Estimates, from a fitted model

Columns: ML-estimated low-frequency dielectric constant; ML-estimated volume per atom [Å³]
Cd1 O6 S1 Se1 = 8.9 14.00
AgTa0.9Nb0.1O3 (silver tantalum niobium oxide) = 357 12.19
MgSe0.4O0.6 (space group Fm-3m) = 12.3 13.63
As1 Ba4 O1 P1 = 36.4 32.0
VSnAlO6 (vanadium tin aluminum oxide) = 16.3 10.73
manganese(IV) fluoride (MnF4) = 5.5 12.35
Sc2MnCuO6 (scandium manganese copper oxide) (space group P2_1/c) = 20.5 10.22
Gd3 O13 Sc3 Si2 = 14.8 12.24
Cd0.9Zn0.1As2 (cadmium zinc arsenide) = 16.9 25.1
Ba1.9Eu0.1TbNbCe0.018O6.04 = 40.8 15.31
SrLa2BeO5 (strontium lanthanum beryllium oxide) = 30.0 13.34
PbTi0.83Hf0.17O3 = 124 13.08
LiFe2Rh3S8 (lithium iron rhodium sulfide) = 16.7 17.22
Al0.9C0.1N = 9.4 10.82
Ba5 Nb2 O15 Sb2 = 24.0 14.62
YZrTaO6 (yttrium zirconium tantalum oxide) = 24.3 12.33
LaTi0.75H0.25O3 = 52 12.10
La0.3Y1.7O3 (lanthanum yttrium oxide) = 13.8 15.32
H5 Ho1 O8 S2 = 6.6 10.73
B3 Fe2 H1 O8 = 11.6 9.10
ordered Li3Sb0.75As0.25 = 12.7 17.83
CeTiNbO6 (cerium titanium niobium oxide) = 38.4 12.79
Ba2LaTaO6 (barium lanthanum tantalum oxide) = 39.7 16.06
KSr4Sc3O9 (potassium strontium scandium oxide) = 17.5 14.83
PrMn0.51Ga0.49O3 (praseodymium manganese gallium oxide) = 19.6 11.87
Bi2 S4 Se1 Sn1 = 56 24.8
SrY2Ta2O9 = 23.9 13.25
Ni0.97Cu0.03O (nickel copper oxide) = 12.3 9.07
Ba1 Ge3 O10 Sc2 = 11.0 13.58
Cs2PbS2O8 = 16.4 17.01
Lu1 Na1 O12 P4 = 6.3 12.90
TiTaInO6 (titanium tantalum indium oxide) = 36.9 11.54